Machine-learning estimates, not calculations

At the ML-r2SCAN+rVV10 level, Fm-3m TiN(100) on P42/mnm ZnSb2O6(100) (remark: this method failed a lab check: work of separation) shows a work of separation of 2.64 J/m².
At the ML-r2SCAN+rVV10 level, the Ce(001)–SrVO3(110) interface (remark: this method has passed no lab check, and failed one on pairs that react) shows a work of separation of 2.75 J/m².
At the ML-r2SCAN+rVV10 level, I-42m Cu2HgSiTe4(001) on I41/amd ZrSiO4(110) shows a work of separation of 0.35 J/m².
At the ML-r2SCAN+rVV10 level, Fm-3m Ag(100) on Ibam SiSe2(110) (remark: this method failed a lab check: work of separation) shows a work of separation of 0.43 J/m².
According to ML-r2SCAN+rVV10, a cubic GaAs(100)/tetragonal Cu2WS4(001) stack has a work of separation of 0.5 J/m².
According to ML-r2SCAN+rVV10, a trigonal BaSb2O6(10-12)/orthorhombic CsS(101) stack has a work of separation of 0.62 J/m².
According to ML-r2SCAN+rVV10, P63/mmc Na3P(0001) on P-3m1 Ac2O3(0001) has a work of separation of 0.54 J/m².
According to ML-r2SCAN+rVV10, a cubic TmAu(110)/face-centered cubic Pt(111) stack has a work of separation of 4.37 J/m².
According to ML-r2SCAN+rVV10, a cubic NiAl(111)/orthorhombic IrGe(001) stack has a work of separation of 3.25 J/m².
At the ML-r2SCAN+rVV10 level, a rhombohedral RbDyS2(10-14)/orthorhombic PbO(100) stack shows a work of separation of 0.41 J/m².
According to ML-r2SCAN+rVV10, a cubic TiRu(110)/tetragonal Nb4O5(101) stack has a work of separation of 3.01 J/m².
According to ML-r2SCAN+rVV10, a fcc Cu(110)/4H SiC(0001)A stack (remark: this method failed a lab check: work of separation) has a work of separation of 3.7 J/m².
At the ML-r2SCAN+rVV10 level, a hexagonal Hf(0001)/tetragonal BiOF(001) stack (remark: this method failed a lab check: work of separation) shows a work of separation of 2.46 J/m².
According to ML-r2SCAN+rVV10, Ni(111) on ZrSiO4(100) (zircon structure) (remark: this method failed a lab check: a work of adhesion's change between two substrates) has a work of separation of 1.14 J/m².
According to ML-r2SCAN+rVV10, a cubic Co2MnGa(100)/tetragonal NbP(001) stack has a work of separation of 4.76 J/m².
According to ML-r2SCAN+rVV10, a TaN(11-20) (P-62m)/cubic NdSe(100) stack has a work of separation of 2.09 J/m².
According to ML-r2SCAN+rVV10, an orthorhombic CoB(001)/SiC(111)B (F-43m) stack (remark: this method failed a lab check: work of separation) has a work of separation of 4.55 J/m².
According to ML-r2SCAN+rVV10, a tetragonal CuAl2(101)/NaCl-type KH(100) stack (remark: this method failed a lab check: work of separation) has a work of separation of 0.69 J/m².
At the ML-r2SCAN+rVV10 level, a cubic Pd16S7(110)/cubic SnF3(110) stack (remark: this method failed a lab check: work of separation) shows a work of separation of 0.84 J/m².
According to ML-r2SCAN+rVV10, a cubic ScPt3(111)/Cu3Au-type VIr3(111) stack has a work of separation of 5.18 J/m².
At the ML-r2SCAN+rVV10 level, an orthorhombic perovskite SrRuO3(010)/fcc Cu(110) stack shows a work of separation of 2.3 J/m².
According to ML-r2SCAN+rVV10, a hexagonal GaN(10-10)/zircon-type YVO4(110) stack has a work of separation of 1.31 J/m².
According to ML-r2SCAN+rVV10, a monoclinic MoO2(100)/MAX-phase V2GaC(0001) stack has a work of separation of 3.71 J/m².
According to ML-r2SCAN+rVV10, I-42d CuGaS2(101) on Fm-3m HgF2(110) has a work of separation of 1.19 J/m².
At the ML-r2SCAN+rVV10 level, a cubic LaSn3(100)/cubic Li2S(111) stack (remark: this method failed a lab check: work of separation) shows a work of separation of 0.57 J/m².
At the ML-r2SCAN+rVV10 level, a tetragonal Mo2N(001)/tetragonal Sr2Nb5O9(001) stack shows a work of separation of 2.91 J/m².
According to ML-r2SCAN+rVV10, the Cu(111)–KCl(001) interface (remark: this method failed a lab check: a work of adhesion's change between two substrates) has a work of separation of 0.37 J/m².
According to ML-r2SCAN+rVV10, a bct In(110)/hexagonal AuSn(10-11) stack has a work of separation of 1.41 J/m².
At the ML-r2SCAN+rVV10 level, a rhombohedral Ti5Al2C3(0001)/polar orthorhombic ZrO2(100) stack (remark: this method failed a lab check: work of separation) shows a work of separation of 3.33 J/m².
At the ML-r2SCAN+rVV10 level, a cubic MgPd(111)/hexagonal MgTe(10-10) stack (remark: this method failed a lab check: work of separation) shows a work of separation of 1.48 J/m².
According to ML-r2SCAN+rVV10, a cubic BN(110)/rhombohedral KSmS2(0001) stack has a work of separation of 0.33 J/m².
At the ML-r2SCAN+rVV10 level, a tetragonal Mo5Si3(110)/delafossite PtCoO2(0001) stack shows a work of separation of 6.34 J/m².